Machine-learning estimates, not calculations

According to ML-r2SCAN+rVV10, F-43m ZnS(100) on R-3m SnSb2Te4(0001) has a work of separation of 0.4 J/m².

At the ML-r2SCAN+rVV10 level, P63/mmc V2AlC(10-10) on Fm-3m Mg2Ge(110) (remark: this method failed a lab check: work of separation) shows a work of separation of 1.5 J/m².

According to ML-r2SCAN+rVV10, orthorhombic Mo2C (010) with a monoclinic Nb6C5 (11-1) overlayer has a work of separation of 4.6 J/m².

According to ML-r2SCAN+rVV10, tetragonal RbN3 (112) with a cubic PbS (100) overlayer has a work of separation of 0.3 J/m².

According to ML-r2SCAN+rVV10, Sn-terminated SrSnO3 (010) (orthorhombic perovskite type) covered by Ir (001) (remark: this method failed a lab check: a work of adhesion's change between two substrates) has a work of separation of 2.4 J/m².

At the ML-r2SCAN+rVV10 level, orthorhombic Sr3SiO (100) with a cubic NbO (110) overlayer (remark: this method failed a lab check: work of separation) shows a work of separation of 1.7 J/m².

At the ML-r2SCAN+rVV10 level, rhombohedral Ca2PI (10-14) with a rhombohedral NaLuS2 (0001) overlayer shows a work of separation of 0.5 J/m².

According to ML-r2SCAN+rVV10, Fm-3m ScSb(100) on P63/mcm Zr5Si3(10-10) has a work of separation of 2.3 J/m².

At the ML-r2SCAN+rVV10 level, orthorhombic CuTe (001) with a hexagonal TaB2 (10-12) overlayer shows a work of separation of 1.5 J/m².

According to ML-r2SCAN+rVV10, trigonal CaCd2P2 (0001) with a W (111) [Im-3m] overlayer (remark: this method failed a lab check: work of separation) has a work of separation of 3.3 J/m².

According to ML-r2SCAN+rVV10, orthorhombic MoO3 (100) with a rhombohedral SmSI (0001) overlayer has a work of separation of 0.1 J/m².

At the ML-r2SCAN+rVV10 level, tetragonal HfO2 (100) with a rhombohedral Sr3P2O8 (01-12) overlayer shows a work of separation of 1.8 J/m².

At the ML-r2SCAN+rVV10 level, hexagonal WC (11-20) with a rhombohedral Bi (0001) overlayer shows a work of separation of 1.6 J/m².

According to ML-r2SCAN+rVV10, orthorhombic PrScO3 (001) with a cubic PtSn2 (110) overlayer (remark: this method failed a lab check: work of separation) has a work of separation of 1 J/m².

At the ML-r2SCAN+rVV10 level, orthorhombic DyCl3 (010) with a cubic PbTiO3 (110) overlayer shows a work of separation of 0.4 J/m².

At the ML-r2SCAN+rVV10 level, cubic PbSe (110) with a cubic Cs2PbCl6 (110) overlayer shows a work of separation of 0.7 J/m².

At the ML-r2SCAN+rVV10 level, cubic CaS (100) with an orthorhombic Sb2Se3 (101) overlayer shows a work of separation of 0.3 J/m².

At the ML-r2SCAN+rVV10 level, tetragonal Cu2CdSnS4 (001) with a cubic Au (100) overlayer (remark: this method failed a lab check: work of separation) shows a work of separation of 0.9 J/m².

At the ML-r2SCAN+rVV10 level, tetragonal Cu2ZnSiTe4 (110) with a tetragonal CdSnAs2 (110) overlayer shows a work of separation of 0.7 J/m².

At the ML-r2SCAN+rVV10 level, orthorhombic In4Te3 (010) with a tetragonal Nb3B2 (110) overlayer (remark: this method failed a lab check: work of separation) shows a work of separation of 1.8 J/m².

At the ML-r2SCAN+rVV10 level, tetragonal Zr3GeO8 (001) with a tetragonal Hf3Ge2 (100) overlayer (remark: this method failed a lab check: work of separation) shows a work of separation of 2.9 J/m².

According to ML-r2SCAN+rVV10, orthorhombic CaSnO3 (010) with an orthorhombic SrSnO3 (010) overlayer has a work of separation of 3.1 J/m².

According to ML-r2SCAN+rVV10, orthorhombic CaSnO3 (010) with an orthorhombic LaLuO3 (100) overlayer has a work of separation of 1.6 J/m².

At the ML-r2SCAN+rVV10 level, rhombohedral KYS2 (0001) with a cubic Nb3Pt (111) overlayer (remark: this method failed a lab check: work of separation) shows a work of separation of 0.4 J/m².